crystal  method  interface energy [J/m²]
TiSe on SiGe(110)  ML-r2SCAN meta-GGA  1.07
interface between NbRh3 and InGaP2(110)  ML-r2SCAN meta-GGA  0.16
interface between LaRu2 and InGaP2(001)  ML-r2SCAN meta-GGA  -1.86
interface between Co and AlN(0001)  ML-r2SCAN meta-GGA  3.34
interface between RhGa and Si(110), with Bi segregated at the interface  ML-r2SCAN meta-GGA  0.62
interface between Zr3In and N-terminated diamond(111)  ML-r2SCAN meta-GGA  2.77
interface between ZrB2 and 6H-SiC(000-1)  ML-r2SCAN meta-GGA  1.44
interface between La3In and GaAs(100)  ML-r2SCAN meta-GGA  -2.50
interface between Mg2Cu and AlGaN2(0001)  ML-r2SCAN meta-GGA  0.62
CoSi2 on α-Ga2O3(0001)  ML-r2SCAN meta-GGA  -0.38
Rh2Sn on 6H-SiC(0001)  ML-r2SCAN meta-GGA  0.75
interface between Hf2Ni and AlGaN2(10-10)  ML-r2SCAN meta-GGA  -0.94
interface between TiCu2Al and 6H-SiC(000-1)  ML-r2SCAN meta-GGA  1.91
interface between Au and InAlP2(001)  ML-r2SCAN meta-GGA  0.41
interface between BePd and BeTe(110)  ML-r2SCAN meta-GGA  1.11
interface between NiGe and CdSe(10-10)  ML-r2SCAN meta-GGA  1.15